Neural-network predictions for known or invented materials (not first-principles results).

Calculations on NiPbAtO6 [P312] with ML-r2SCAN+U yield a shear modulus of 50 GPa.

With ML-r2SCAN, we obtain for Co2ScYBa2 [R3m] a shear modulus of 8.5 GPa.